Approximate values from a learned model for real and hypothetical materials:

Formula & Space group & Case & Method & Remark & Result \\
\hline
Na2Hf3O6(O2) & C2/m & (100) surface & ML-r²SCAN & - & VBM depth below vacuum 4.90 eV \\
tetragonal Ba2Cd(110) & I4/mmm & - & ML-r2SCAN+rVV10 & - & surface energy γ 0.46 J/m² \\
Al0.125Ga0.875As0.875Sb0.125/Al0.4375Ga0.5625As0.5625P0.4375 on GaAs(001) & - & - & ML-HSE06 + spin-orbit coupling & this method failed a lab check & conduction band lineup (second layer measured from the first layer) 0.10 eV \\
NiSi2/Ga2AsP(110) metal-semiconductor junction & - & - & ML-r²SCAN & - & interface energy E_int 0.93 J/m² \\
C13H10BrN3O3 & P-1 & - & ML-r2SCAN and r2SCAN+rVV10 & - & total (electronic + ionic) dielectric constant 4.29 \\
RuS2 & Pa-3 & Cl on S's site, in the growth that favours it most & ML-r2SCAN with HSE06 band edges & further charges may be stable & defect formation energy with E_F halfway between the VBM and CBM 0.78 eV \\
orthorhombic PdPtAgAl & Pmmm & - & ML-r²SCAN & - & estimated E_gap 0.00 eV \\
Be & Im-3m & dilute Ir solute & ML-r²SCAN & - & solution energy E_sol (elemental solute reference) -1.17 eV \\
Tl dissolved in Cu at 850 K & - & - & ML-r²SCAN & - & grain boundary segregation free energy -0.72 eV \\
tetragonal ordered Mg0.5Cd0.5S & I-42d & - & ML-r2SCAN+rVV10 & - & bulk modulus B 61 GPa \\
orthorhombic Re2WSeN2(130) & Fmmm & - & ML-PBEsol & - & surface energy γ 1.56 J/m² \\
orthorhombic KCuO2(110)/6H SiC(0001)A heterostructure, fit 2 & - & - & ML-r2SCAN+rVV10 with HSE06 band edges & - & valence band lineup (film measured from the substrate) -1.46 eV \\
AlxGa1−xN (x = 0.5625)/InxAl1−xN (x = 0.25) heterojunction (substrate: GaN(0001)) & - & - & ML-HSE06 + spin-orbit coupling & this method failed a lab check & conduction band lineup (second layer measured from the first layer) -0.61 eV \\
amorphous Y–Si–O–N (21.6 at.% Y, 19.2 at.% Si, 36.1 at.% O and 23.1 at.% N) & - & - & ML-HSE06 & a learned potential made the glass & estimated band gap E_g including band-tail states 4.16 eV \\
Ra2ZrSnO6 & Fm-3m & - & ML-r²SCAN & - & ε_∞ 4.36 \\
tetragonal Ca2TeF2 & I4/mmm & - & ML-HSE06 & - & estimated E_gap 2.66 eV \\